Output of a DFT surrogate for known or invented materials (not simulated directly)

MnSi contact to AlGaN2(0001) by ML-r2SCAN with HSE06 band edges (remark: this method failed a lab check) → n-type barrier height 1.64 eV
NbIr3 on AlSb(001) by ML-r2SCAN with HSE06 band edges (remark: this method failed a lab check) → n-type barrier height 1.08 eV
YGa contact to O-terminated diamond(100) by ML-r2SCAN with HSE06 band edges (remark: this method failed a lab check) → n-type barrier height 3.88 eV
PtSn on InP(001) by ML-r2SCAN with HSE06 band edges (remark: this method failed a lab check) → n-type barrier height 0.43 eV
MoSi2 contact to ZnO(0001) by ML-r2SCAN with HSE06 band edges (remark: this method failed a lab check) → n-type barrier height -0.60 eV
TiTe contact to Si(111) by ML-r2SCAN with HSE06 band edges (remark: this method failed a lab check) → n-type barrier height 0.31 eV
RhBi contact to GaN(0001) by ML-r2SCAN with HSE06 band edges (remark: this method failed a lab check) → n-type barrier height 0.49 eV
Ta2AlC contact to CdTe(110) by ML-r2SCAN with HSE06 band edges (remark: this method failed a lab check) → n-type barrier height -0.16 eV